Machine-learning estimates for real and hypothetical materials (not first-principles results):

VN(100) [Fm-3m]/PdSi(011) [Pnma] was studied in ML-r2SCAN+rVV10 (remark: this method failed a lab check), where its work of separation equals 1.58 J/m². a VPb/a-HfO2 gate stack was studied in ML-DFT-r2SCAN (remark: a learned potential made the glass; this method failed a lab check), where its effective work function equals 4.11 eV. ZrN/Ga2AsP(001) was studied in ML-r2SCAN with HSE06 band edges (remark: this method failed a lab check), where its electron barrier equals 1.09 eV. orthorhombic W3Ir (Pmna) was studied in ML-DFT-r2SCAN, where its formation energy equals -0.09 eV per atom. Within ML-DFT-r2SCAN, hexagonal TlLaO3 (P6_3cm) is found to have a mean lattice thermal conductivity with one isotope of each element at 300 K by the Boltzmann equation in r2SCAN of 5.7 W/(m K). cubic InCu3Ni4O12(310) (Im-3) was studied in ML-DFT-r2SCAN, where its surface energy equals 1.49 J/m². Within ML-r2SCAN+rVV10, Gd2(C3H2Se6)3·6H2O (R32) is found to have a hole mass of 2.33 m_e. A neutral O monovacancy in orthorhombic La3AuO4 (Pmma) (under oxygen-rich conditions) was studied in ML-r2SCAN+rVV10, where its formation energy equals 5.66 eV. trigonal RaSrPH (P3m1) was studied in ML-r2SCAN+rVV10, where its hole mass equals 2.26 m_e. monoclinic CaMgCdP2(001) (P2_1/m) was studied in ML-DFT-PBEsol, where its surface energy equals 0.67 J/m². LaZn4/Si(110) was studied in ML-DFT-r2SCAN, where its interface energy equals 0.58 J/m². Within ML-DFT-r2SCAN, rhombohedral Ca2BiPaO6 (R-3) is found to have an electronic permittivity by r2SCAN of 4.56. the interface of InAsP (P fraction 0.125) with Hg0.4375Cd0.125Mg0.4375Se grown on ZnTe(001) was studied in ML-HSE06 with spin–orbit coupling (remark: this method failed a lab check), where its electron barrier from the first layer into the second equals 0.19 eV. Within ML-r2SCAN+U, Sr2NiRhO6 (I4/m) (remark: without LO-TO splitting) is found to have a highest zone-center phonon of 706 cm⁻¹. Within ML-DFT-r2SCAN, orthorhombic SrHAsO4·H2O (Pbca) is found to have a hole mass of 18.2 m_e. triclinic TiRhF6 (P-1) was studied in ML-DFT-r2SCAN (remark: without LO-TO splitting), where its highest zone-center phonon equals 610 cm⁻¹.